Q: What does ML-r²SCAN+rVV10 give for P-3m1 CaZn2As2(0001) on F-43m GaAs(110) (remark: this method failed a lab check)?
A: The work of separation is 0.74 J/m².

Q: What does ML-r²SCAN+rVV10 give for CoSi (110) (P2₁3) grown on TiC (100) (Fm3̄m) (remark: this method failed a lab check)?
A: The work of separation is 2.57 J/m².

Task: estimate the ML-r²SCAN+rVV10 result for NaCl (100) (Fm3̄m) grown on CaZnF₄ (001) (I4₁/a) (remark: this method failed a lab check).
Answer: work of separation 0.59 J/m²

Q: What does ML-r²SCAN+rVV10 give for K₂HgO₂ (001) (I4/mmm) grown on GaAs (110) (F4̄3m) (remark: this method failed a lab check)?
A: The work of separation is 0.21 J/m².

Q: What does ML-r²SCAN+rVV10 give for MgI₂ (0001) (P3̄m1) grown on AlInN₂ (010) (Pmc2₁) [wurtzite (10-10)] (remark: this method failed a lab check)?
A: The work of separation is 0.35 J/m².

Task: estimate the ML-r²SCAN+rVV10 result for Ca₂Nb₂O₇ (110) (Fd3̄m) grown on ScTaO₄ (110) (P2/c) (remark: this method failed a lab check).
Answer: work of separation 1.43 J/m²

Q: What does ML-r²SCAN+rVV10 give for Im-3m Cr(111) on F-43m AlSb(111)B (remark: this method failed a lab check)?
A: The work of separation is 2.91 J/m².

Q: What does ML-r²SCAN+rVV10 give for Fm-3m Ag(110) on R-3m NaLuS2(0001) (remark: this method failed a lab check)?
A: The work of separation is 0.59 J/m².

Task: estimate the ML-r²SCAN+rVV10 result for NiAl (110) (Pm3̄m) grown on Ru (0001) (P6₃/mmc), lattice match 4 (remark: this method failed a lab check).
Answer: work of separation 4.40 J/m²

Task: estimate the ML-r²SCAN+rVV10 result for NbAu₂ (101̄0) (P6/mmm) grown on CaSnO₃ (0001) (R3̄) (remark: this method failed a lab check).
Answer: work of separation 1.92 J/m²

Task: estimate the ML-r²SCAN+rVV10 result for GaF₃ (112̄0) (R3̄c) grown on CdS (101̄0) (P6₃mc) (remark: this method failed a lab check).
Answer: work of separation 0.74 J/m²

Q: What does ML-r²SCAN+rVV10 give for MgAg (100) (Pm3̄m) grown on RbErS₂ (101̄4) (R3̄m), lattice match 3 (remark: this method failed a lab check)?
A: The work of separation is 0.69 J/m².

Task: estimate the ML-r²SCAN+rVV10 result for Pm-3m KMgF3(100) on Fm-3m Li2Te(110) (remark: this method failed a lab check).
Answer: work of separation 0.48 J/m²

Q: What does ML-r²SCAN+rVV10 give for NbN (100) (Fm3̄m) grown on Cu₂SnTe₃ (010) (Imm2) (remark: this method failed a lab check)?
A: The work of separation is 0.95 J/m².

Task: estimate the ML-r²SCAN+rVV10 result for ZnAl₂Se₄ (100) (I4̄) grown on Pt (110) (Fm3̄m) (remark: this method failed a lab check).
Answer: work of separation 2.07 J/m²

Q: What does ML-r²SCAN+rVV10 give for Al (111) (Fm3̄m) grown on RbNdO₂ (101̄4) (R3̄m) (remark: this method failed a lab check)?
A: The work of separation is 0.87 J/m².

Q: What does ML-r²SCAN+rVV10 give for LaSe (100) (Fm3̄m) grown on AlGa₃N₄ (010) (Cm) [wurtzite (11-20)] (remark: this method failed a lab check)?
A: The work of separation is 1.36 J/m².

Q: What does ML-r²SCAN+rVV10 give for C2/m Ta2Te3(20-1) on Pna21 ZnGeN2(100) (remark: this method failed a lab check)?
A: The work of separation is 0.40 J/m².

Q: What does ML-r²SCAN+rVV10 give for Sn (101) (I4₁/amd) grown on Ta₃Al₂C (100) (P4₁32), lattice match 4 (remark: this method failed a lab check)?
A: The work of separation is 2.65 J/m².

Q: What does ML-r²SCAN+rVV10 give for AlP (110) (F4̄3m) grown on Cs₂HgO₂ (110) (I4/mmm) (remark: this method failed a lab check)?
A: The work of separation is 0.81 J/m².

Q: What does ML-r²SCAN+rVV10 give for P63/mmc Ru2B3(10-10) on P63/mmc WS2(0001) (remark: this method failed a lab check)?
A: The work of separation is 0.73 J/m².

Task: estimate the ML-r²SCAN+rVV10 result for BaCu₂O₂ (100) (I4₁/amd) grown on Ge₂ON₂ (110) (Cmc2₁) (remark: this method failed a lab check).
Answer: work of separation 1.84 J/m²

Q: What does ML-r²SCAN+rVV10 give for PrNbO₄ (010) (C2/c) grown on MoTe₂ (0001) (P6₃/mmc), lattice match 2 (remark: this method failed a lab check)?
A: The work of separation is 0.39 J/m².

Q: What does ML-r²SCAN+rVV10 give for Te (101̄0) (P3₁21) grown on Ga (111) (Cmce) (remark: this method failed a lab check)?
A: The work of separation is 0.92 J/m².